Estimates, from a fitted model

Columns: ML-estimated electron effective mass m_e* [m₀]; ML-estimated bandgap [electronvolts]
Pb0.99Eu0.01Te 0.055 0.33
Ba3P2Se8 0.57 2.26
Bi2ZnTe4 0.184 0.37
Pb0.8Ag0.2Se 0.121 0.40
Cu3Sr12Se13S2 0.451 2.22
Gd2Ge3Sb12Te24 0.174 0.40
Ca0.725Sr0.725In1.1Sn0.45O4 0.361 3.91
CdIn2Sb2Ag2S8 0.476 1.84
Sn0.85Pb0.15Se (Fm-3m, #225) 0.068 0.14
In5CuSb10Te3Se8 0.251 0.62
Cd1.45In0.99Fe0.11Sn0.45O4 (Fd-3m, #227) 0.223 2.66
TlPrTe2 0.51 0.94
In3CeLi2P5 1.61 0.88
AgEr5S8 0.67 2.33
Cd2Zn3Te2Se3 0.121 1.91
Cu2GaInO5 0.51 2.44
Sr0.92Ge0.08Se 0.444 3.19
Ca0.0145Cd1.4355In1.1Sn0.45O4 0.199 2.91
PdRb2Cl4 (P4/mmm, #123) 1.17 1.96
Hg5Cr6S14 0.229 1.14
TlDyS2 0.89 2.01
Cd2Sr9Ba3Ge7 0.293 0.62
Zn0.93Cd0.07Se 0.140 2.56
La7P6N17 1.51 3.69